Output of a DFT surrogate for real and hypothetical materials (not first-principles results)

Calculations on Cs2PuCl8 (C2/m) with ML-r2SCAN+rVV10 yield a predicted energy gap of 1.06 eV.
Calculations on the Zr5As2Te4 bilayer with ML-r2SCAN+rVV10 (remark: this method failed a lab check) yield a separation work of 0.382 J/m^2.
With ML-DFT-r2SCAN, we obtain for Sc3Ir2Ga (P4/mmm) a free-carrier plasma frequency of 3.84 eV.
Calculations on MgV4O8 (Pm) with ML-r2SCAN+U yield a shear modulus of 62 GPa.